Predictions of a model fitted to DFT for materials that may not exist (not simulated directly)

Task: estimate the ML-DFT (r2SCAN) result for CaNdSi4 (I-4m2).
Answer: shear modulus 46.0 GPa